Estimated by a model fitted to DFT

ML-r2SCAN+rVV10 run on film of orthorhombic Ni2Ge(001) on rhombohedral Zr3O(10-11) finished: interfacial work of separation = 4.32 J/m^2
ML-r2SCAN+rVV10 run on film of cubic PdAs2(100) on cubic Cu3Au(100) finished: interfacial work of separation = 2.52 J/m^2
ML-r2SCAN+rVV10 run on film of tetragonal Ba2ZnN2(001) on cubic NaF(100) finished: interfacial work of separation = 0.36 J/m^2
ML-r2SCAN+rVV10 run on film of cubic Cu3VSe4(110) on cubic GaAs(110) finished: interfacial work of separation = 0.79 J/m^2
ML-r2SCAN+rVV10 run on film of cubic PdSb2(100) on cubic HfN(100) finished: interfacial work of separation = 1.76 J/m^2
ML-r2SCAN+rVV10 run on film of cubic Rh(100) on cubic BeTe(100) (remark: this method failed a lab check: work of separation) finished: interfacial work of separation = 2.61 J/m^2
ML-r2SCAN+rVV10 run on film of orthorhombic Ag3Sn(100) on hexagonal ZrTe(11-20) finished: interfacial work of separation = 1.33 J/m^2
ML-r2SCAN+rVV10 run on film of cubic LaMg(110) on hexagonal Zn(0001) finished: interfacial work of separation = 1.87 J/m^2
ML-r2SCAN+rVV10 run on P21/m Pt6Si5(001) on Pnma SnSe(100) (remark: this method failed a lab check: work of separation) finished: interfacial work of separation = 1.11 J/m^2
ML-r2SCAN+rVV10 run on film of cubic TaN(100) on orthorhombic Y3TaO7(110) (remark: this method failed a lab check: work of separation) finished: interfacial work of separation = 2.02 J/m^2
ML-r2SCAN+rVV10 run on film of Be(0001) on VN(110) (remark: this method has passed no lab check, and failed one on pairs that react) finished: interfacial work of separation = 3.07 J/m^2
ML-r2SCAN+rVV10 run on film of CuAu(101) on CaO(110) (remark: this method failed a lab check: a work of adhesion's change between two substrates) finished: interfacial work of separation = 1.51 J/m^2
ML-r2SCAN+rVV10 run on film of cubic Ti3AlC(100) on orthorhombic BaH2(001) (remark: this method failed a lab check: work of separation) finished: interfacial work of separation = 1.41 J/m^2
ML-r2SCAN+rVV10 run on film of Ca(111) on C-terminated Ti3AlC(111) (remark: this method has passed no lab check, and failed one on pairs that react) finished: interfacial work of separation = 2.59 J/m^2
ML-r2SCAN+rVV10 run on film of rhombohedral Ni3S2(10-11) on orthorhombic Cr3C2(100) finished: interfacial work of separation = 3.26 J/m^2
ML-r2SCAN+rVV10 run on film of tetragonal GeO2(110) on orthorhombic FeAs2(101) finished: interfacial work of separation = 1.37 J/m^2
ML-r2SCAN+rVV10 run on film of orthorhombic YGe(001) on TaN(10-11) (P-62m) finished: interfacial work of separation = 2.2 J/m^2
ML-r2SCAN+rVV10 run on film of cubic Al(100) on trigonal Ge2As2Te5(0001) (remark: this method failed a lab check: work of separation) finished: interfacial work of separation = 0.69 J/m^2
ML-r2SCAN+rVV10 run on film of TiSi2(010) (Cmcm) on cubic Co2MnSi(111) finished: interfacial work of separation = 4.61 J/m^2
ML-r2SCAN+rVV10 run on film of rhombohedral MoB2(10-14) on trigonal Mg3Sb2(0001) (remark: this method failed a lab check: work of separation) finished: interfacial work of separation = 1.64 J/m^2
ML-r2SCAN+rVV10 run on film of orthorhombic HfGe2(021) on orthorhombic TiGe2(111) finished: interfacial work of separation = 1.55 J/m^2
ML-r2SCAN+rVV10 run on film of W(100) (Im-3m) on orthorhombic BeO2H2(001) (remark: this method failed a lab check: work of separation) finished: interfacial work of separation = 2.01 J/m^2
ML-r2SCAN+rVV10 run on film of tetragonal Cu2CdSnS4(001) on monoclinic Ba2ZnO3(001) finished: interfacial work of separation = 0.72 J/m^2
ML-r2SCAN+rVV10 run on film of Ti(0001) on Li2O(110) (remark: this method failed a lab check: a work of adhesion's change between two substrates) finished: interfacial work of separation = 2.2 J/m^2
ML-r2SCAN+rVV10 run on Cmcm YGe(001) on Fd-3m Ti2C(111) finished: interfacial work of separation = 2.81 J/m^2
ML-r2SCAN+rVV10 run on film of cubic PrHg(110) on tetragonal CoPt(001) finished: interfacial work of separation = 3.56 J/m^2
ML-r2SCAN+rVV10 run on film of monoclinic HgCdO2(100) on tetragonal SnO2(110) finished: interfacial work of separation = 0.98 J/m^2
ML-r2SCAN+rVV10 run on P6/mmm YCu5(10-10) on P63/mmc Hf(10-10) finished: interfacial work of separation = 3.8 J/m^2
ML-r2SCAN+rVV10 run on Zr(0001) on C(110) (diamond structure) (remark: this method failed its lab check) finished: interfacial work of separation = 5.66 J/m^2
ML-r2SCAN+rVV10 run on film of cubic Au(111) on trigonal SrSb2O6(10-12) (remark: this method failed a lab check: work of separation) finished: interfacial work of separation = 0.74 J/m^2
ML-r2SCAN+rVV10 run on film of cubic PaAs(100) on cubic Cu2O(110) (remark: this method failed a lab check: work of separation) finished: interfacial work of separation = 2.3 J/m^2
ML-r2SCAN+rVV10 run on film of orthorhombic Ru5Si3(010) on rhombohedral NaN3(11-20) (remark: this method failed a lab check: work of separation) finished: interfacial work of separation = 0.76 J/m^2